Predictions of a model fitted to DFT (not simulated directly).

Task: estimate the ML-GGA-PBEsol result for Ti4Au2CN [P-3m1].
Answer: elastic shear modulus 81 GPa